Surrogate-model predictions

According to estimated r²SCAN+rVV10, the cubic VN(100)/cubic YPd3(110) interface has a work per unit area to separate the interface into two free surfaces of 2.26 J/m².
According to estimated r²SCAN+rVV10, R-3m RbLuSe2(10-14) on P-3m1 Cs2PtC2(10-10) has a work per unit area to separate the interface into two free surfaces of 0.2 J/m².
According to estimated r²SCAN+rVV10, the cubic CoGa(110)/cubic ScAl3(111) interface has a work per unit area to separate the interface into two free surfaces of 2.91 J/m².
At the estimated r²SCAN+rVV10 level, the tetragonal Ta2Ni(110)/cubic CaO(100) interface (remark: this method failed a lab check: work of separation) shows a work per unit area to separate the interface into two free surfaces of 1.51 J/m².